Surrogate-model predictions

## Cmcm NiB(010) on Pnnm OsP2(101)
ML-r²SCAN+rVV10 results
remark: this method failed a lab check: work of separation
ideal work of separation (W_sep): 2.74 J/m2

## I4/mcm W2B(001) on P42/mnm TiO2(100)
ML-r²SCAN+rVV10 results
remark: this method failed a lab check: work of separation
ideal work of separation (W_sep): 2.35 J/m2

## TiB2 (10-12)/CoPt (001) interface
ML-r²SCAN+rVV10 results
ideal work of separation (W_sep): 4.59 J/m2

## RbHoSe2 (0001)/KErS2 (0001) interface
ML-r²SCAN+rVV10 results
ideal work of separation (W_sep): 1.27 J/m2

## ZrMo2 (110)/RbLaO2 (10-14) interface
ML-r²SCAN+rVV10 results
remark: this method failed a lab check: work of separation
ideal work of separation (W_sep): 1.31 J/m2

## LiGa (111)/CaWO4 (112) interface
ML-r²SCAN+rVV10 results
remark: this method failed a lab check: work of separation
ideal work of separation (W_sep): 0.8 J/m2

## HfS3 (001)/CuBSe2 (101) interface
ML-r²SCAN+rVV10 results
ideal work of separation (W_sep): 0.43 J/m2

## TiSi (001)/Ba2TiO4 (001) interface
ML-r²SCAN+rVV10 results
remark: this method failed a lab check: work of separation
ideal work of separation (W_sep): 1.09 J/m2

## BaPd (010)/LaNi2 (111) interface
ML-r²SCAN+rVV10 results
ideal work of separation (W_sep): 1.16 J/m2

## HgCdO2 (11-1)/BaS3 (001) interface
ML-r²SCAN+rVV10 results
ideal work of separation (W_sep): 0.52 J/m2

## InTe (111)/ZrB12 (100) interface
ML-r²SCAN+rVV10 results
ideal work of separation (W_sep): 1.58 J/m2

## SrMg2Sb2 (0001)/CuGaSe2 (110) interface
ML-r²SCAN+rVV10 results
ideal work of separation (W_sep): 0.65 J/m2

## Al (001)/PtCoO2 (11−20)
ML-r²SCAN+rVV10 results
remark: this method has passed no lab check, and failed one on pairs that react
separation work: 3.32 J/m2

## Ti (0001)/W2B (101)
ML-r²SCAN+rVV10 results
remark: this method has passed no lab check, and failed one on pairs that react
separation work: 5.79 J/m2

## Ga2AsP (112) [zincblende (110)]/GaAs (110) interface
ML-r²SCAN+rVV10 results
ideal work of separation (W_sep): 1.81 J/m2

## I41/amd TbVO4(100) on I-42d AgAlTe2(101)
ML-r²SCAN+rVV10 results
ideal work of separation (W_sep): 0.57 J/m2